These calculated values have been blurred a little, so none is exact

## β-Ga2O3 (space group C2/m), nearest-neighbor pair of a V_Ga vacancy and a Si_Ga substitution
approximate HSE06 results
remark: Si_Ga–v_Ga(+2) can rearrange into a lower defect; the host may rearrange around Si_Ga–v_Ga(+2); the host may rearrange around Si_Ga–v_Ga(+1); Si_Ga–v_Ga can rearrange into a lower defect
(+2/+1) level measured from the valence band maximum: 0.98 eV

## Ge, H on interstitial sites carrying total charge +1, diamond-cubic
approximate r2SCAN results
energy barrier for diffusion (excluding formation) (in all three dimensions): 0.62 eV

## baddeleyite-type HfO2, niobium replacing a hafnium atom beside indium substituting for hafnium
approximate HSE06 results
thermodynamic charge transition level (-1/-2) from the valence band: 4.65 eV

## Si3N4, 0 state of C_N–V_N pair, β-phase
approximate r2SCAN results
remark: In r2SCAN a form with the empty site further from the guest, or the host further rearranged, lies up to 0.4 eV below the lowest compact form; The program warned of excitonic_instability at the lowest form or on the highest hop, so an electronic state may not be the lowest; At the highest saddle the closed shell isn't the lowest electronic state
migration enthalpy (at least along [0 0 1]): 5.09 eV

## monoclinic ZrO2 (space group P21/c), nearest-neighbour configuration of C on the O sublattice and one Al atom in place of a host Zr atom
approximate HSE06 results
remark: the host may rearrange around Al_Zr–C_O(+5); Al_Zr–C_O(+5) may not be converged; C_O(+6) may not be converged
reaction energy gain for Al_Zr(-1) + C_O(+6) → Al_Zr–C_O(+5): 2.71 eV

## bulk 2H-WS2, N_S-V_W complex
approximate HSE06 results
reaction energy gain for N_S(-1) + v_W(-1) → N_S–v_W(-2): -0.7 eV

## orthorhombic YF3, Cu_i in charge state +2, unpaired electrons: 1
approximate HSE06 results
diffusion barrier (along [0 1 0]): 1.59 eV

## Ag (space group Fm-3m), vanadium migration by the vacancy mechanism, fcc, on Ag's site, paired with a vacancy of Ag
approximate DFT-r2SCAN results
E_mig for 3D diffusion: 0.43 eV

## 4H-SiC (space group P63mc), vanadium (V, which isn't a vacancy) on Si's site next to interstitial F
approximate DFT-HSE06 results
acceptor level (0/-1) above Ev: 1.28 eV

## fluorite CaF2, Y on Ca's site next to a vacancy of F
approximate HSE06 results
binding energy associated with Y_Ca(+1) + v_F(+1) → Y_Ca–v_F(+2): -1.14 eV

## α-quartz SiO2 (space group P3221), Sn on Si's site next to Zr on Si's site
approximate HSE06 results
energy lowering upon pairing, Sn_Si(0) + Zr_Si(0) + h⁺ → Sn_Si–Zr_Si(+1): -0.07 eV

## wurtzite ZnO, V_O vacancy beside In on the Zn site
approximate HSE06 results
binding energy (positive if they attract) (Fermi level at mid-gap): 0.08 eV

## HfZrO4 (space group Pc), interstitial tantalum diffusion, ordered ferroelectric, charge +5
approximate r2SCAN results
remark: The r2SCAN search in the smaller supercell gave a path whose top lies 0.3 eV above this path's highest saddle in that same cell; r2SCAN's barrier changed by -0.65 eV from the smaller supercell to the larger, so it may not be converged in the cell's size
energy barrier for diffusion (excluding formation) (along [1 0 -1]): 1.84 eV

## InGaZnO4 (space group P2/m), nearest-neighbor pair of Hf substituting for In and Al replacing a Zn atom, an ordered alloy
approximate HSE06 results
pair binding energy at total charge +2: -0.7 eV

## zinc-blende GaP (space group F-43m), nearest-neighbor pair of a missing gallium atom and nitrogen at a phosphorus site
approximate HSE06 results
remark: N_P–v_Ga can rearrange into a lower defect
location of ε(0/-1) above the valence band edge: 0.01 eV

## wurtzite AlN (space group P63mc), Li in place of one Al atom
approximate HSE06 results
CBM-referenced depth of ε(+1/0): 4.97 eV